Surrogate-model predictions

| formula | theory | remark | work of separation [J/m²] |
|---|---|---|---|
| delafossite PtCoO₂ (0001) on top of orthorhombic calcium titanate (100) | ML-r2SCAN+rVV10 | this method failed a lab check: work of separation | 2.4 |
| orthorhombic titanium monosilicide (001) on top of tetragonal iron platinum (001) | ML-r2SCAN+rVV10 | - | 4.2 |
| hexagonal chromium aluminum carbide (0001) on top of cubic Mo₃Ge (100) | ML-r2SCAN+rVV10 | - | 4.9 |
| inverse perovskite Ti₃InN (100) on top of tetragonal molybdenum disilicide (001) | ML-r2SCAN+rVV10 | - | 3.3 |
| La(111) on NaF(110) (rock salt structure) | ML-r2SCAN+rVV10 | this method failed a lab check: a work of adhesion's change between two substrates | 0.8 |
| P63/mcm Hf5Ge3(10-10) on Fm-3m ScAs(100) | ML-r2SCAN+rVV10 | - | 2.4 |
| tetragonal dititanium nitride (110) on top of hexagonal lead iodide (0001) [4H polytype] | ML-r2SCAN+rVV10 | this method failed a lab check: work of separation | 1.3 |
| I-42m V3S(100) on P4/mbm Ta3B2(110) | ML-r2SCAN+rVV10 | - | 4.6 |
| I4/m Nb4N5(100) on P4/mcc NbTe4(100) | ML-r2SCAN+rVV10 | - | 1.1 |
| hexagonal dysprosium (101̄1) on top of tetragonal Ta₂Se (001) | ML-r2SCAN+rVV10 | - | 1.6 |
| hexagonal chromium aluminum carbide (0001) on top of cubic aluminum phosphide (111)A | ML-r2SCAN+rVV10 | this method failed a lab check: work of separation | 3.2 |
| orthorhombic copper diselenide (010) on top of orthorhombic AlInN₂ (010) [wurtzite (10-10)] | ML-r2SCAN+rVV10 | this method failed a lab check: work of separation | 0.8 |